Pd(111) [Fm3̄m] on BaMg₂Bi₂(0001) [P3̄m1] was studied in ML-r²SCAN+rVV10 (remark: this method failed a lab check), where its interface separation energy equals 2.33 J m-2. Within ML-r²SCAN, PdH on InGaP₂(001) is found to have an interfacial energy of -0.12 J m-2. Y5Si3 on AlGaSb2(001) was studied in ML-r²SCAN, where its interfacial energy equals -0.45 J m-2. amorphous Ge₈₄Si₁₆ was studied in ML-r²SCAN (remark: a learned potential made the glass), where its low-frequency dielectric constant equals 20.8. Within ML-r²SCAN+rVV10, the (111̄) facet of ZnSn₂As₃ (Cc, no. 9) is found to have a γ_surf of 0.63 J m-2. Pm-3m CoAl(100) on Pm-3n W(111) was studied in ML-r²SCAN+rVV10 (remark: this method failed a lab check), where its interface separation energy equals 6.94 J m-2. The (131) facet of Y₃RuO (Fmmm, no. 69) was studied in ML-r²SCAN, where its work function φ equals 2.97 eV. Within ML-r²SCAN, KPtCu (Imma) is found to have an incompressibility of 83 GPa. Within ML-r²SCAN+rVV10, Ge₈Te₇S (R3m, no. 160) is found to have an estimated electronic band gap of 0.48 eV. La₂Zr₂O₇(110) [Fd3̄m] on MoO₃(100) [Pnma] was studied in ML-r²SCAN+rVV10 (remark: this method failed a lab check), where its interface separation energy equals 0.35 J m-2. Within ML-r²SCAN+rVV10 with HSE06 band edges, the Cu(111)/ThO₂(110) (fluorite structure) interface is found to have a barrier height ΦBn of 3.35 eV. Within ML-RPBE, the (112) surface of La4Y11S22 (C2/m) is found to have a RPBE-calculated adsorption energy E_ads for CH₃ of 0.41 eV.